Machine-learning estimates, not calculations

ML-predicted r²SCAN+rVV10 gives Ti2GaC (0001) deposited on Cu2CdGeTe4 (103) (remark: this method failed a lab check: work of separation) a work of separation of 3.28 J/m². ML-predicted r²SCAN+rVV10 gives Cmcm NiB(110) on R-3 CaSnO3(10-14) (remark: this method failed a lab check: work of separation) a work of separation of 1.38 J/m². ML-predicted r²SCAN+rVV10 predicts that TbMg (110) deposited on RbSmO2 (10-14) (remark: this method failed a lab check: work of separation) has a work of separation of 0.74 J/m². ML-predicted r²SCAN+rVV10 gives Mo5Ge3 (101) deposited on trigonal GeO2 (10-10) (remark: this method failed a lab check: work of separation) a work of separation of 3.23 J/m².